monoclinic BaGaInS4 (Cm) / ML-HSE06 hybrid DFT / predicted band gap E_g 3.28 eV
cubic Cs2Na4Cd3H24Ir4 (F-43m) / ML-r2SCAN+rVV10 / shear modulus G 18.3 GPa
monoclinic CdBeGe2N4 (Pc), neutral N monovacancy, nitrogen-rich environment / ML-r2SCAN meta-GGA / energy of formation 2.42 eV
orthorhombic Li3Cu2Al5S10 (Pna21) / ML-r2SCAN meta-GGA / κ_L (avg., isotopically pure, 300 K, r2SCAN-BTE) 4.0 W/(m·K)
rhombohedral Ba3Al2In4Pt4Rh2 (R3) / ML-r2SCAN meta-GGA / K_0 80 GPa
alpha-Cr, Mo at infinite dilution / ML-r2SCAN meta-GGA / impurity solution energy relative to its pure element 0.59 eV
amorphous Si76Mg24 oxide / ML-HSE06 hybrid DFT (remark: a learned potential made the glass) / predicted band gap E_g including band-tail states 5.60 eV
LiCuIn (Cmcm), (131) surface / ML-r2SCAN meta-GGA / electron work function 3.88 eV
cubic Cd4OS3 (P-43m) / ML-r2SCAN meta-GGA / static dielectric constant 10.3
double perovskite Ba2ZnMoO6, zinc–molybdenum anti-site defect pair, charge: 0 / ML-r2SCAN meta-GGA / formation energy of a pair of neighbouring anti-site defects 3.01 eV
monoclinic Rb5SnP3 (P21/c) / ML-r2SCAN+rVV10 / K_0 19.8 GPa
orthorhombic Pd3GeBi2 (Cmc21) / ML-r2SCAN meta-GGA / K_0 103 GPa
germanium/Al0.4375In0.5625P heterojunction (substrate: GaAs(001)) / ML-HSE06 + SOC (remark: this method failed a lab check) / valence band offset (Ge relative to In0.5625Al0.4375P) 1.24 eV
LiSr2CuGa2Se2O12 (P-1), (001) surface / ML-r2SCAN+U / VBM depth below vacuum 4.54 eV
glassy silicon aluminum yttrium oxynitride (Al/(Si+Al+Y) = 0.2, Y/(Si+Al+Y) = 0.13, N/(N+O) = 0.3) / ML-r2SCAN meta-GGA (remark: a learned potential made the glass) / E_form -2.43 eV/atom
orthorhombic TiSn5 (Cmmm) / ML-r2SCAN meta-GGA / shear modulus G 19.5 GPa
cubic Ti3Ir2ZnC(111) surface (Fd-3m) / ML-r2SCAN meta-GGA / specific surface energy 2.28 J/m2
cubic Rh8OS7 (Fm-3m) / ML-r2SCAN meta-GGA / E_f -0.54 eV/atom
triclinic LiVCl4 (P-1) / ML-r2SCAN+rVV10 / electron effective mass 12.0 m0
LaGa2 deposited on InGaP2(001) / ML-r2SCAN with HSE06 band edges (remark: this method failed a lab check) / Schottky barrier Φ_n 0.60 eV
tetragonal ZrAcGe2Sb2 (P4mm) / ML-r2SCAN meta-GGA / K_0 77 GPa
hexagonal RhPtC (P6/mmm) / ML-r2SCAN meta-GGA / bulk resistivity at room temperature 11.2 μΩ·cm
orthorhombic Nb5Ge4(111) surface (Pnma) / ML-GGA-PBEsol / electron work function 4.42 eV
amorphous Al82Ca9W9 oxide / ML-r2SCAN meta-GGA (remark: a learned potential made the glass) / zero-frequency dielectric constant 9.3